To the reader: each result here is what a machine-learned model estimates the named functional would give, not a calculation or measurement. Some random noise has been added.

Method: ML-predicted r2SCAN meta-GGA; property: interfacial segregation energy; structure: the Sc interstitial at the plane of contact between YGa6 and SiGe(001) (remark: an idealized interface); value: -1.3 eV.
For a single W interstitial at the junction of Zr6FeAl2 and silicon(001) (remark: an idealized interface), ML-predicted r2SCAN meta-GGA gives the interfacial segregation energy as about -2.45 eV.
Going by ML-predicted r2SCAN meta-GGA, the interfacial segregation energy for one Sc atom in an interstitial position sitting between the Ti0.6Zn0.4O1.6 film and the SiGe(001) surface (remark: an idealized interface; a learned potential made the glass) should be -4.97 eV.
Estimated interfacial segregation energy for the Zn interstitial where Hf5Ge3 meets silicon(001) (remark: an idealized interface) (ML-predicted r2SCAN meta-GGA): about -2.6 eV.
Result for a substitutional As atom at the interface between Gd5Si3 and silicon(111) (remark: an idealized interface), ML-predicted r2SCAN meta-GGA level, energy of segregation (dopant at the optimal interface site minus dopant in the semiconductor): about -1.41 eV.
In the case of the S_i defect at an interface site in the ZrOs/silicon(001) stack (remark: an idealized interface), the segregation energy per atom (most stable interface position minus a position inside the semiconductor) from ML-predicted r2SCAN meta-GGA is about -2.1 eV.
